Predictions of a model fitted to DFT for materials that may not exist (not first-principles results):

With ML-DFT-HSE06, we obtain for F replacing O in C26H20N2O8 (P-1) (remark: further charges may be stable) a transition level above valence band (+1/0) of 1.57 eV.